Predictions of a model fitted to DFT for real and hypothetical materials.

Crystal  Symmetry  Case  Functional  Remark  Result
Ti3Cd electrode on a-Al2O3  -  -  ML-r2SCAN  a learned potential made the glass  unrelaxed work of separation 2.08 J/m²
Zr3Co2Au  P4/mmm  -  ML-r2SCAN  -  shear modulus 48.1 GPa
monoclinic Ca1 Cu2 V1 Zn2  #3  -  ML-r2SCAN  -  plasma frequency 2.43 eV
double perovskite La2MgGeO6  -  titanium-for-lanthanum substitution  ML-HSE06  further charges may be stable  transition level above valence band (+1/0) 3.56 eV
rhombohedral Na4 P2 Zn1  #166  Zn–P exchange defect, charge: 0  ML-r²SCAN+rVV10  -  energy to exchange two nearby atoms 2.30 eV
calcium disilicide/AlGaSb2(001) contact  -  -  ML-r²SCAN with HSE06 band edges  this method failed a lab check  electron barrier 0.26 eV
orthorhombic Ni4 O12 Ta2 Zn3  #19  (011) facet  ML-r²SCAN+U  -  surface energy 1.39 J/m2
Hf3TiPt4  R-3m  (01-18) surface  ML-RPBE  -  adsorption energy of CH3 by RPBE 0.25 eV
Fm-3m CaS(100) on F-43m BeS(111)B  -  -  ML-r²SCAN+rVV10 with HSE06 band edges  -  valence offset (film less substrate) -0.16 eV
tetragonal Cu5 Ga1 O1  #123  -  ML-r2SCAN  -  phonon-limited resistivity at 300 K 13.4 μΩ cm
In0.875Al0.125As0.8125Sb0.1875/In0.375Al0.625Sb heterostructure, (110) orientation, at the in-plane lattice constant of In0.5Al0.5Sb  -  -  ML-HSE06 + spin-orbit coupling  this method failed a lab check  hole barrier from the first layer into the second -0.10 eV
Al8InGaSb10  R-3  Al migration by the vacancy mechanism, path: the easiest  ML-HSE06 on a learned potential's paths  -  migration barrier 1.50 eV